Approximate values from a learned model for possibly hypothetical materials:

Compound & Symmetry & Functional & Elastic constant (C66) [GPa] \\
\hline
SrGaB3O7 & Cmme & ML-DFT (r2SCAN) & 120.6 \\
Sr2AcLaSe4 & P2/m & ML-r²SCAN+rVV10 & 35.8 \\
ordered Al$_{0.75}$In$_{0.25}$Au & P4/mmm & ML-DFT (r2SCAN) & 23.0 \\
MgMoO$_6$P & P2$_1$/c & ML-r²SCAN+U & 62.2 \\
TiCa$_2$O$_4$ & P2$_1$/m & ML-DFT (r2SCAN) & 30.4 \\
Rh$_4$MgZn$_2$As$_3$ & C2/m & ML-DFT (r2SCAN) & 44.9 \\
Cr$_5$CsSeS$_7$ & P4$_2$/mcm & ML-DFT (r2SCAN) & 45.6 \\
SrPb$_3$Sb$_2$O$_9$ & P$\bar{1}$ & ML-DFT (r2SCAN) & 33.4 \\
Ti$_2$SrCs$_2$O$_6$ & I4/mmm & ML-DFT (r2SCAN) & 89.7 \\
Sn$_4$Pd & P2 & ML-DFT (r2SCAN) & 26.2 \\
Fe$_5$Ta$_4$O$_{16}$ & P$\bar{1}$ & ML-r²SCAN+U & 69.4 \\
CH$_3$PaO$_7$Sb & P4$_3$ & ML-r²SCAN+U & 21.9 \\
RaV$_2$O$_9$P$_2$ & Pnma & ML-r²SCAN+U & 47.0 \\
Rh$_4$Zn$_4$Sc$_7$Y & P2$_1$2$_1$2 & ML-DFT (r2SCAN) & 44.9 \\
RbCuGeS$_4$ & I$\bar{4}$ & ML-DFT (r2SCAN) & 12.5 \\
Zr$_3$Ho$_4$O$_{12}$ & P$\bar{1}$ & ML-DFT (r2SCAN) & 91.9 \\
SnCa$_2$Se$_2$S$_2$ & P2$_1$/m & ML-r²SCAN+rVV10 & 18.9 \\
Mo3Tc2Ir & P4/mmm & ML-DFT (r2SCAN) & 121.6 \\
BaScZn2Cu2O6 & Pc & ML-DFT (r2SCAN) & 43.7 \\
SF$_7$B & I222 & ML-r²SCAN+rVV10 & 6.9 \\
GaMg$_{12}$Sb$_3$Se$_{10}$ & I4/mmm & ML-r²SCAN+rVV10 & 40.5 \\
Ba$_6$Ga$_9$P$_6$Pd$_{12}$W & P2$_1$/m & ML-DFT (r2SCAN) & 34.4 \\
SrGe2As9Rh12 & I4/mmm & ML-DFT (r2SCAN) & 74.6 \\
Zn2GaAsS2 & Cmc21 & ML-r²SCAN+rVV10 & 33.5 \\